Neural-network predictions for possibly hypothetical materials (not simulated directly)

According to ML-r²SCAN, Ta$_2$Cr$_3$C$_4$ (C2/m, #12) has a C33 of 430 GPa.
At the ML-r²SCAN level, SrLaMg$_2$Fe (P4/mmm, #123) shows a C33 of 86 GPa.
According to ML-r²SCAN, NZn$_4$I$_5$ (P4/mmm, #123) has a C33 of 61 GPa.
At the ML-r²SCAN level, Co$_4$Al$_3$B$_2$ (P4/mmm, #123) shows a C33 of 356 GPa.
At the ML-r²SCAN level, Sr$_{14}$V$_7$HgCl$_{56}$F$_2$ (P$\bar{1}$, #2) shows a C33 of 38 GPa.
According to ML-r2SCAN+rVV10, La$_3$Bi$_5$O$_8$I$_4$Cl$_4$ (Pmm2, #25) has a C33 of 46 GPa.
At the ML-r²SCAN level, Mg$_3$Sc$_3$Zn$_2$InIr$_3$ (P4mm, #99) shows a C33 of 120 GPa.
According to ML-r²SCAN, BiIr2F9 (P321) has a C33 of 70 GPa.
According to ML-r²SCAN, ScMn$_6$P$_4$ (P$\bar{6}$m2, #187) has a C33 of 217 GPa.
At the ML-r²SCAN level, Ca$_2$Al$_2$Sb$_2$Pd$_9$Rh$_5$ (Fmm2, #42) shows a C33 of 207 GPa.
At the ML-r²SCAN level, La5Co2Cu (Immm) shows a C33 of 51 GPa.
According to ML-r²SCAN, Ca$_3$Zr$_6$Al$_2$Ag$_5$Pt$_6$ (P4mm, #99) has a C33 of 153 GPa.
According to ML-r²SCAN, Lu4AlB10 (P6/mmm) has a C33 of 380 GPa.
At the ML-r²SCAN level, MnFeRe$_4$Al$_2$ (P4/mmm, #123) shows a C33 of 354 GPa.
At the ML-r²SCAN level, La5Ni4Ga (P4/mmm) shows a C33 of 87 GPa.
At the ML-r²SCAN level, CaSiNiAg$_9$ (R3m, #160) shows a C33 of 130 GPa.
According to ML-r²SCAN, Sc2CoSi3 (Cm) has a C33 of 222 GPa.
According to ML-r2SCAN+rVV10, Cs$_2$HfAl$_{12}$N$_{10}$O$_6$ (Fmmm, #69) has a C33 of 153 GPa.
At the ML-r2SCAN+rVV10 level, Ni$_2$H$_{16}$Hf$_4$O$_{18}$P$_2$U$_2$ (P$\bar{1}$, #2) shows a C33 of 97 GPa.
At the ML-r2SCAN+rVV10 level, Tl2Sc2NpS6 (C2/m) shows a C33 of 66 GPa.
According to ML-r²SCAN, CaNb8RuRhC3 (R3) has a C33 of 294 GPa.
According to ML-r²SCAN, O$_3$Fe$_7$Ga$_2$ (R3m, #160) has a C33 of 206 GPa.
At the ML-r²SCAN level, ZnMg11Al (C2/m) shows a C33 of 76 GPa.
According to ML-r2SCAN+rVV10, Ba$_2$MnZrS$_5$ (Cmc2$_1$, #36) has a C33 of 57 GPa.
According to ML-r²SCAN, Zn5Cu10Te12Se2S (Immm) has a C33 of 78 GPa.
According to ML-r²SCAN, YZnPTe (R$\bar{3}$m, #166) has a C33 of 65 GPa.
At the ML-r²SCAN level, Sb$_4$Fe (I4/m, #87) shows a C33 of 123 GPa.
According to ML-r²SCAN, Ta3Ti7InW5S2 (Pnma) has a C33 of 261 GPa.
At the ML-r²SCAN level, Y$_8$As$_4$P$_3$S (R$\bar{3}$m, #166) shows a C33 of 153 GPa.
According to ML-r2SCAN+rVV10, La5Cu9Bi4As7 (P1) has a C33 of 129 GPa.
According to ML-r2SCAN+rVV10, Ta2TeS8 (I422) has a C33 of 106 GPa.
At the ML-r²SCAN level, Ga$_7$CuNiMo$_3$ (P4/mmm, #123) shows a C33 of 249 GPa.